Properties predicted by machine learning for known or invented materials (not calculations)

[ML-r2SCAN+rVV10] rhombohedral Rb₂YInTe₈ [R3m] (remark: without LO-TO splitting): top optical phonon = 188 cm-1
[ML-DFT (r2SCAN)] orthorhombic BaMnSn₂Se₄ [Cmcm] (remark: without LO-TO splitting): top optical phonon = 223 cm-1